Q: What does ML-HSE06+D3 give for Rb₂NaPS₄ in P1̄?
A: The predicted bandgap energy is 3.88 eV.

Q: What does ML-HSE06 hybrid DFT give for Hf₂TiTe₆ in C2/m?
A: The predicted bandgap energy is 0.00 eV.

Task: estimate the ML-HSE06 hybrid DFT result for Ca(OH)2 in P21/c.
Answer: predicted bandgap energy 6.48 eV

Task: estimate the ML-HSE06 hybrid DFT result for Zn₃CoAl₂O₆ in C2/m.
Answer: predicted bandgap energy 1.93 eV

Task: estimate the ML-DD-RSH-CAM with spin-orbit coupling result for V₄Zn₂SnC₂O₁₈ in P3.
Answer: predicted bandgap energy 5.66 eV

Task: estimate the ML-HSEsol result for PrAl3Si3 in R-3 (remark: 4f levels left out).
Answer: predicted bandgap energy 0.00 eV

Q: What does ML-HSE06 hybrid DFT give for AlNbMoO₇ in C2/m?
A: The predicted bandgap energy is 3.80 eV.

Task: estimate the ML-evGW0 result for BaSnF₆ in R3̄.
Answer: predicted bandgap energy 10.74 eV

Q: What does ML-HSE06 hybrid DFT give for Tl₂PuGeTe₄ in P2/m?
A: The predicted bandgap energy is 0.00 eV.

Q: What does ML-HSE06 hybrid DFT give for Ba₉Cu₆Ni₅Ru₂Rh₂ in P2?
A: The predicted bandgap energy is 0.00 eV.

Task: estimate the ML-HSE06 hybrid DFT result for LuAl₇O₁₂ in P321.
Answer: predicted bandgap energy 7.19 eV

Q: What does ML-HSE06 hybrid DFT give for KReF₆ in R3̄m?
A: The predicted bandgap energy is 1.75 eV.

Task: estimate the ML-HSE06 hybrid DFT result for Y(CH₃SiN)₂(HCSi₂)₃ in C2.
Answer: predicted bandgap energy 3.86 eV

Task: estimate the ML-HSE06 hybrid DFT result for Li₂HgSnSe₄ in Pmn2₁.
Answer: predicted bandgap energy 1.90 eV

Q: What does ML-HSE06 hybrid DFT give for SrCa₂O₄ in P2₁/m?
A: The predicted bandgap energy is 4.66 eV.

Task: estimate the ML-HSE06 hybrid DFT result for Sc₂Ta₄CN₅ in Amm2.
Answer: predicted bandgap energy 0.00 eV

Q: What does ML-HSE06 hybrid DFT give for TiGeNOF₉ in P2₁3?
A: The predicted bandgap energy is 5.20 eV.

Task: estimate the ML-HSEsol result for Be2NiO3 in P-4m2.
Answer: predicted bandgap energy 3.54 eV

Q: What does ML-HSE06 hybrid DFT give for Cu₁₆Cd₈ZrSn₇Te₃₂ in I4̄2m?
A: The predicted bandgap energy is 0.81 eV.

Task: estimate the ML-HSE06 hybrid DFT result for RbC₆S₂Cl₄ in P2₁2₁2₁.
Answer: predicted bandgap energy 1.44 eV

Q: What does ML-HSE06 hybrid DFT give for Cs4Nb3VCl24 in R-3m?
A: The predicted bandgap energy is 1.89 eV.

Task: estimate the ML-DD-r2SCANH with spin-orbit coupling result for Zr₂YS₁₀ in P2₁2₁2.
Answer: predicted bandgap energy 2.08 eV

Task: estimate the ML-HSE06 hybrid DFT result for GdMg₃(BF₄)₈ in P1̄.
Answer: predicted bandgap energy 2.64 eV

Task: estimate the ML-HSE06 hybrid DFT result for Cs3AgPb4 in Pmmn.
Answer: predicted bandgap energy 0.85 eV